Pd8Fe2In (#12) | ML-r2SCAN | lowest unscreened intraband plasma energy over electric-field directions 4.04 eV
PdCu2Ti3 (#167) | ML-r2SCAN | lowest unscreened intraband plasma energy over electric-field directions 2.78 eV
CaSr2ScSe4 (P2/m) | ML-r2SCAN | lowest unscreened intraband plasma energy over electric-field directions 2.66 eV
Sc3In6Ge6Rh (#121) | ML-r2SCAN | lowest unscreened intraband plasma energy over electric-field directions 2.26 eV
Ca2Mo2Si2C (#12) | ML-r2SCAN | lowest unscreened intraband plasma energy over electric-field directions 1.92 eV
Mg2Si3Ag4Sn (#10) | ML-r2SCAN | lowest unscreened intraband plasma energy over electric-field directions 4.14 eV
Mg2CoTa9 (#189) | ML-r2SCAN | lowest unscreened intraband plasma energy over electric-field directions 2.46 eV
Pd6Zr2S (#189) | ML-r2SCAN | lowest unscreened intraband plasma energy over electric-field directions 2.61 eV
Sm2Ga9Ir4Au9 (#71) | ML-r2SCAN | lowest unscreened intraband plasma energy over electric-field directions 2.76 eV
Ba2Au3InSn4 (#115) | ML-r2SCAN | lowest unscreened intraband plasma energy over electric-field directions 2.56 eV
La3Rh2Cu2Si4 (#71) | ML-r2SCAN | lowest unscreened intraband plasma energy over electric-field directions 2.92 eV
Ti4MgSn (#12) | ML-r2SCAN | lowest unscreened intraband plasma energy over electric-field directions 1.98 eV
Y15In2Sb2Te7As4 (#123) | ML-r2SCAN+rVV10 | lowest unscreened intraband plasma energy over electric-field directions 1.92 eV
LiDySn (#186) | ML-r2SCAN | lowest unscreened intraband plasma energy over electric-field directions 1.66 eV
ThPdCu2Pt4 (#8) | ML-r2SCAN | lowest unscreened intraband plasma energy over electric-field directions 3.11 eV
Li4RhH4 (P4/mmm) | ML-r2SCAN | lowest unscreened intraband plasma energy over electric-field directions 3.10 eV
Rh4In3Sn (#2) | ML-r2SCAN | lowest unscreened intraband plasma energy over electric-field directions 3.65 eV
Y5Ga2Si2 (#64) | ML-r2SCAN | lowest unscreened intraband plasma energy over electric-field directions 1.72 eV
ScMo13P9 (#187) | ML-r2SCAN | lowest unscreened intraband plasma energy over electric-field directions 2.05 eV
ZrTi2N3 (C2/m) | ML-r2SCAN | lowest unscreened intraband plasma energy over electric-field directions 5.96 eV
Rh2CuAg3 (#123) | ML-r2SCAN | lowest unscreened intraband plasma energy over electric-field directions 4.41 eV
CuNi16Pt8Rh7 (#38) | ML-r2SCAN | lowest unscreened intraband plasma energy over electric-field directions 4.22 eV
Mg2WN3 (#194) | ML-r2SCAN | lowest unscreened intraband plasma energy over electric-field directions 1.69 eV
Mn5Al2Si3 (#129) | ML-r2SCAN | lowest unscreened intraband plasma energy over electric-field directions 1.73 eV